Approximate values from a learned model for real and hypothetical materials (not first-principles results):

crystal, space group, case, functional, remark, valence band maximum below the vacuum level [eV]
Li2SrZrO4, I-4m2, (100) surface, ML-DFT (r2SCAN), -, 4.86
Mg5NpN5(110) slab, C2/m, -, ML-DFT (r2SCAN), -, 3.41
gallium nitride(10-11) slab, P6_3mc, -, ML-DFT (r2SCAN), -, 5.72
Ra2CuAmO6(101) slab, I4/mmm, -, ML-DFT (r2SCAN), -, 4.16
Mn(SO4)(OH), C2/c, (11-1) surface plane, ML-r2SCAN+U+rVV10, -, 7.73
Ba2LaInO5(021) slab, Cmc2_1, -, ML-DFT (r2SCAN), -, 4.04
magnesium cyanamide(100) slab, I-4m2, -, ML-DFT (r2SCAN), -, 5.61
AgZn2InS4(201) slab, Cmmm, -, ML-DFT (r2SCAN), -, 5.50
Cu7AuGa8S16(113) slab, C2/m, -, ML-DFT (r2SCAN), -, 5.25
WTe3O12(10-1) slab, P1, -, ML-DFT (r2SCAN), -, 7.61
CuGa3O6(100) slab, P2_1/m, -, ML-DFT (r2SCAN), -, 7.06
TiSnSe3, Pnma, (001) surface, ML-DFT (r2SCAN), -, 5.14
Cs2Mg3GeP4, Ibam, (001) surface, ML-DFT (r2SCAN), -, 1.93
Bi31RuO48(11-26) slab, R3, -, ML-DFT (r2SCAN), -, 3.79
lithium indium oxide(010) slab, Pca2_1, -, ML-DFT (r2SCAN), -, 6.16
BaBiO2F(111) slab, Cmcm, -, ML-DFT (r2SCAN), -, 4.74
titanium dioxide(211) slab, Pbca, -, ML-DFT (r2SCAN), -, 7.60
MgAcGaTiO6(211) slab, P4/nmm, -, ML-DFT (r2SCAN), -, 6.31
MgAlH5(110) slab, C222_1, -, ML-DFT (r2SCAN), -, 6.38
BaLi7Zn21Ga7PdS37(001) slab, C2/m, -, ML-r2SCAN+rVV10, -, 4.96
Be9O6N2(0001) slab, P6_3/mmc, -, ML-DFT (r2SCAN), -, 5.09
CaAs2, Pa-3, (100) surface, ML-r2SCAN+rVV10, -, 3.87
Cs2BaNb2O7(31-1) slab, C2/m, -, ML-DFT (r2SCAN), -, 4.64
lanthanum arsenate(11-21) slab, P6_222, -, ML-r2SCAN+U, -, 6.97
Lu2BeO4(100) slab, Pnma, -, ML-DFT (r2SCAN), -, 5.37
antimony selenobromide(201) slab, Pnma, -, ML-r2SCAN+D4, -, 6.04
magnesium silicide(311) slab, Fm-3m, -, ML-DFT (r2SCAN), -, 3.64
LiTi4VO8(20-1) slab, C2/m, -, ML-DFT (r2SCAN), -, 2.93
KTm(SeO3)2, Pna21, (110) surface, ML-DFT (r2SCAN), 4f levels left out, 5.89
neodymium aluminate(121) slab, Pnma, -, ML-r2SCAN+rVV10, 4f levels left out, 6.65
Al16O23(011) slab, P1, -, ML-r2SCAN+rVV10, -, 5.70
SrZrSiO5(20-1) slab, C2/c, -, ML-r2SCAN+rVV10, -, 6.17